- tetragonal PtNiMg₂ [P4₂/mcm]: ML-r2SCAN interband ε2 (1 eV) 34.4
- monoclinic Hg₅TaHf₄Se₄S₂ [C2/m]: ML-r2SCAN resistivity times mean free path along best axis 18.2 ×10⁻¹⁶ Ω m²
- Fm-3m Rb2O(111) on P42/mnm SnO2(100), fit 2: ML-r²SCAN+rVV10 shortest distance across 2.80 Å
- monoclinic PuLi₅O₆ [C2/m]: ML-r2SCAN bulk over shear modulus 1.53
- monoclinic TiBa₂Se₅ [P2₁/c]: ML-r²SCAN+rVV10 and r²SCAN highest polar longitudinal frequency 374 cm-1
- tetragonal SnPt₅Ge [P4/mmm]: ML-r2SCAN mean sound speed 2.30 km/s
- monoclinic CuMgLaCaO₆ [P2₁], at a temperature of 300 K: ML-r2SCAN median speed (heat carriers) 3.38 km/s
- orthorhombic Sc₃AsO₇ [Cmmm]: ML-r2SCAN hydrostatic bulk modulus 203 GPa
- Y(SO4)(OH) [P21/c]: ML-r²SCAN+SOC conduction spin splitting 0.0 meV
- orthorhombic Al₅Mn₃ [Cmmm]: ML-r2SCAN elastic constant (C11) 192 GPa
- orthorhombic Zn₈Mg₃Ca₃ [Immm]: ML-r2SCAN mean interband ε2 from 800 to 2500 nm 51.5
- tetragonal Pd₅ScCa₄ [P4/mmm]: ML-r2SCAN interband ε2 (2 eV) 7.2
- orthorhombic Bi₇SnIn₇Li [Cmmm]: ML-r²SCAN+rVV10 reflectance (650 nm) 78.5 %
- cubic GaTiRu₂ [Fm3̄m]: ML-r2SCAN largest atomic moment 0.219 μB
- cubic platinum monogermanide (PtGe) [Pm3̄m], (211) facet: ML-r2SCAN tensile surface stress averaged over directions 2.39 N/m
- orthorhombic KSr₂Si [Cmcm]: ML-r2SCAN reflectance (550 nm) 40.8 %
- triclinic Rh₂Ga₂₇In₃O₄₈ [P1]: ML-r²SCAN+U density 6.22 g/cm³
- monoclinic CoRaF₅ [Cc]: ML-r²SCAN+U distance to the next valence band of its spin 0.013 eV
- orthorhombic CoVNb [Imma]: ML-r2SCAN rms Fermi velocity 2.26 ×10⁵ m/s
- film of MgNb₂O₆(100) (Pbcn) on SnWO₄(010) (Pnna): ML-r²SCAN+rVV10 shortest distance across 2.16 Å
- Na2FeClO6 [P21/c]: ML-r2SCAN distance to the next conduction band of its spin 0.02 eV
- monoclinic niobium pentoxide (Nb₂O₅) [C2/c]: ML-r2SCAN elastic constant (C33) 236 GPa
- tetragonal SnFe₅Dy₄Se₅ [I4/mmm]: ML-r²SCAN+rVV10 Poisson ratio 0.270
- rhombohedral SnZnAsP [R3m]: ML-r²SCAN+SOC valence spin splitting coefficient α 0.3998 eV Å
- monoclinic ordered In₀.₅Ga₀.₅F₂ [C2/m]: ML-r²SCAN+U+rVV10 shifted to the HSE06 gap onset of direct absorption at 10 per μm 4.01 eV
- tetragonal Zn₂Mn₂YAs [P4/mmm]: ML-r2SCAN rms Fermi velocity 3.36 ×10⁵ m/s
- triclinic GeTa₂O₆ [P1̄], at a temperature of 300 K: ML-r2SCAN isochoric heat capacity 2.47 MJ/(m³ K)
- cubic Y₄P₆N₁₂Se [I4̄3m]: ML-r2SCAN size of hydrostatic d 0.00 pC/N
- SbAgSe [C2/m]: ML-r²SCAN+rVV10 lowest plasma frequency 1.05 eV
- interface of InAs₁₋ₓPₓ (x = 0.125) with InₓAl₁₋ₓAs (x = 0.6875), coherently strained to (001)-oriented InP: ML-HSE06+SOC predicted first layer's gap 0.442 eV
- orthorhombic IrRhY [Pnma]: ML-r2SCAN elastic constant (C66) 70.1 GPa
- cubic Cu₂₄LaEu₄Na₃O₃₂ [Im3̄]: ML-r²SCAN+U volume 11.2 Å³/atom